Output of a DFT surrogate for known or invented materials (not calculations).

ML-r2SCAN predicts that monoclinic Ta$_{12}$Y$_{4}$O$_{35}$S (#6) has a formation energy from the elements of -3.21 eV atom⁻¹. ML-r2SCAN gives orthorhombic PdNi$_{3}$Cu$_{8}$Ho$_{4}$ (#63) (remark: without LO-TO splitting) a top zone-centre optical mode of 260 cm-1. ML-r2SCAN gives orthorhombic HgAg$_{2}$GeS$_{4}$ (#31) an electronic part of the relative permittivity (ε$_{el}$) of 7.46. ML-r2SCAN+rVV10 predicts that amorphous Si28Ga53Te19 (remark: a learned potential made the glass) has a mass per unit volume of 4.84 g/cc.